Estimates, from a fitted model

Columns: ML-estimated elastic constant C12 [GPa]; ML-estimated bulk modulus [GPa]
Al2Ge3Mg3O12: 112 161
AlSi2: 60 85
Cr2.16Ge1.84: 41.0 109
CsBiF4: 21.2 28.9
K7Pt3Pb2I18Cl5: 12.9 14.8
HfRu2: 185 243
NiFe2S4: 51 79
Nd3Si4B10Ru29: 177 259
B0.01C0.99: 125 425
NaCl7I2: 8.0 10.7
LaB3F12: 24.8 33.9
LiCdF3 (Pm-3m): 44.4 69
MnCoIr: 163 196
Nb0.11Cr0.89: 121 202
cadmium monohydride (CdH): 39.3 41.9